RbLiTe (P4/nmm), (101) slab by ML-r²SCAN+rVV10 -> surface energy 0.3 J/m²
Ca2Zr8Zn5Pb3C4 (Imma), (101) slab by ML-r2SCAN -> work function 3.6 eV